| formula | symmetry | system | functional | remark | result |
|---|---|---|---|---|---|
| Y$_5$Ga$_2$Te | I4/mcm | - | ML-r2SCAN meta-GGA | - | formation energy per atom -0.80 eV/atom |
| DyCu₄In₃O₈ | R3̄m, rhombohedral | interstitial In diffusion, ion charge: 1, path: the easiest | ML-HSE06 on a learned potential's paths | - | migration barrier E$_m$ 0.66 eV |
| In$_5$As$_3$S$_3$ | Pmm2 | - | ML-HSEsol | - | estimated band gap 1.08 eV |
| non-crystalline As$_{30}$Se$_{70}$ | - | - | ML-r2SCAN meta-GGA | a learned potential made the glass | static k value 10.3 |